Estimated by a model fitted to DFT

Q: What does ML-estimated HSE06 give for the nearest-neighbour pair of one Sn atom in place of a host Si atom and substitutional Lu on the Si site in α-quartz SiO2 (remark: shallow levels aren't counted)?
A: The -1/-2 thermodynamic level (from VBM) is 7.09 eV.

Task: estimate the ML-HSE06 result for Mo at a site normally held by Al next to the As-on-N substitution in wurtzite AlN (remark: shallow levels aren't counted).
Answer: -1/-2 ionization level above the VBM 5.41 eV

Task: estimate the surrogate HSE06 result for Ni substituting for Hf and N on the O sublattice on neighbouring sites in monoclinic HfO2 (P21/c) (remark: shallow levels aren't counted).
Answer: position of the +5/+4 level above the VBM 0.15 eV

Q: What does ML-predicted HSE06 give for a nearest-neighbor pair of Ti in place of one Al atom and a B_Al substitution in corundum (Al2O3) (remark: shallow levels aren't counted)?
A: The 0/-1 level relative to the VBM is 5.94 eV.

Task: estimate the ML-predicted HSE06 result for a complex of Au in place of one Si atom and a Co atom at an interstitial site in silicon (remark: shallow levels aren't counted).
Answer: 0/-1 ionization level above the VBM 0.76 eV

Task: estimate the ML-HSE06 result for one B atom in place of a host N atom directly beside Ca occupying one B site in bulk hexagonal BN (remark: shallow levels aren't counted).
Answer: thermodynamic -1/-2 level above the valence band 4.77 eV

Q: What does ML-estimated HSE06 give for N substituting for C with As substituting for C as its nearest neighbour in 4H-SiC (P63mc) (remark: shallow levels aren't counted)?
A: The transition level for +2/0 relative to the VBM is 2.73 eV.

Q: What does ML-estimated HSE06 give for lanthanum at a silicon site next to a Li_i interstitial in β-Si3N4 (remark: shallow levels aren't counted)?
A: The transition level for 0/-2 relative to the VBM is 5.18 eV.

Task: estimate the surrogate HSE06 result for a nearest-neighbor pair of an extra, interstitial Ga atom and O replacing a Ga atom in beta-Ga2O3 (C2/m) (remark: shallow levels aren't counted).
Answer: ε(0/-1) referenced to the valence band edge 3.99 eV

Task: estimate the estimated HSE06 result for substitutional Si on the O site next to substitutional As on the In site in c-In2O3 (remark: shallow levels aren't counted).
Answer: ε(+8/+6) − E_V 0.55 eV

Q: What does ML-predicted HSE06 give for a K interstitial beside Mn substituting for Zn in zinc-blende ZnSe (remark: shallow levels aren't counted)?
A: The transition level above valence band (+1/0) is 1.46 eV.

Task: estimate the ML-HSE06 result for a complex of a Ga atom occupying a Ti site and a Sr atom occupying a Ti site in anatase (TiO2) (remark: shallow levels aren't counted).
Answer: 0/-1 level, VBM-referenced 0.97 eV

Q: What does estimated HSE06 give for the nearest-neighbour configuration of substitutional Sb on the Ge site and a single W atom replacing Ge in rutile GeO2 (remark: shallow levels aren't counted)?
A: The location of ε(+2/+1) above the valence band edge is 2.86 eV.

Task: estimate the estimated HSE06 result for the nearest-neighbour pair of Al substituting for Hf and a single Ge atom replacing Hf in Hf0.5Zr0.5O2 in hafnia's polar orthorhombic form, with Hf and Zr in alternate (001) planes (remark: shallow levels aren't counted).
Answer: ε(-1/-3) − E_V 4.32 eV

Task: estimate the ML-HSE06 result for O at a site normally held by S as a nearest neighbour of the As-on-S substitution in molybdenite (MoS2) (P63/mmc) (remark: shallow levels aren't counted).
Answer: 0/-1 level, VBM-referenced 0.35 eV

Q: What does estimated HSE06 give for W on the Zr sublattice next to substitutional Si on the Zr site in monoclinic ZrO2 (P21/c) (remark: shallow levels aren't counted)?
A: The 0/-1 level, VBM-referenced is 4.74 eV.